Every entry in this file is a machine-learned estimate of what the listed functional would return, not a calculated or measured result. Some random noise has been added.

For interstitial vanadium at the interface of Ge(111) with an overlayer of Sr (remark: an idealized interface), the segregation energy (best interface site versus semiconductor bulk, negative values favour pile-up) at the estimated DFT-r2SCAN level of theory is -1.4 eV.
We consider a substitutional Mg atom next to a substitutional P atom (Mg_Si–P_Si) in silicon-I, for which the estimated DFT-HSE06 complex binding energy (neutral pair from neutral constituents, isolated defects minus complex) is about 2.3 eV.
Question: For the defect in diamond cubic Si (Fd-3m) made by adding an interstitial Nb atom to a single ZnV defect (remark: all defects neutral), what is the interstitial trapping energy in estimated DFT-HSE06? Answer: 2.63 eV.
The table lists the estimated DFT-HSE06 capture energy (drop in energy on adding one neutral interstitial to the neutral cluster) for the Pd_i defect added to a monovacancy with four P substituted in its first shell in α-germanium as 3.2 eV.
Entry for the Ru(0001)/LiAlO₂(100) (γ-LiAlO2 structure) interface with Cl at a dose of 9.4e14 cm^-2 (remark: this method failed a lab check: a work of adhesion's change between two substrates): estimated r2SCAN+rVV10 work of separation after relaxation = 0.3 J/m².
What does estimated DFT-HSE06 give for the interstitial trapping energy (energy before capture minus energy after, neutral charge states throughout) of the defect in diamond-cubic germanium made by adding an extra Mn atom between lattice sites to a dopant-vacancy complex of composition InV? about 2.4 eV.
In the case of Br replacing O adjacent to interstitial vanadium in anatase TiO₂ (I4₁/amd), the Eb (positive = bound) for neutral pair from neutral constituents from estimated DFT-HSE06 is -0.7 eV.
The estimated DFT-r2SCAN data give the solute segregation energy (energy with the dopant at its preferred interface site less that with it in the semiconductor) for the Zn interstitial at the interface that Si(110) forms with Hf₅Ge₃ (remark: an idealized interface) as -2.62 eV.
Our estimated DFT-r2SCAN estimate of the relaxed work of separation for the Pd(111)-on-Ta₂C(011̄2) (anti-CdI2 structure) interface carrying an amount of F equivalent to 0.79 ML (remark: not checked against measurements) is about 0.03 J/m².
The estimated DFT-r2SCAN prediction for the minimum segregation energy (interface minus semiconductor interior, at the most favourable site) of the Ru interstitial at the interface of Na on Si(110) (remark: an idealized interface) is -1.4 eV.
Based on estimated DFT-HSE06, the pairing energy (positive means attraction) for neutral defects for a P–Au defect pair (P_Zn–Au_i) in cubic zinc selenide is estimated at 2.7 eV.
Modelling an interface holding 5.7e14 P atoms per square centimetre between Sb(0001) and B-terminated ScB₂(112̄1) (aluminium diboride structure) (remark: not checked against measurements) with estimated DFT-r2SCAN, one finds that the relaxed work of separation (cost per unit area of detaching the film, with the impurity on the more favourable face) is 0.06 J/m².
Next is one Ru atom in an interstitial position at the interface that Si(001) forms with Nb₃Ge (remark: an idealized interface), where estimated DFT-r2SCAN puts the best-site segregation energy (interface minus semiconductor interior) at about -2.91 eV.
The value we adopt for the estimated DFT-r2SCAN segregation energy (energy change on moving the dopant from inside the semiconductor to its most stable interface site) of the Hf interstitial at an interface site in the TaPd₃/Ge(001) stack (remark: an idealized interface) is -2.8 eV.
The table lists the estimated r2SCAN+rVV10 relaxed separation work (lower of the values for leaving the impurity on the film or on the substrate) for the interface between Sc(0001) and W₂C(111) (ζ-Fe2N structure) containing P at 0.93 monolayer coverage (remark: this method has passed no lab check, and failed one on pairs that react) as about 3.5 J/m².
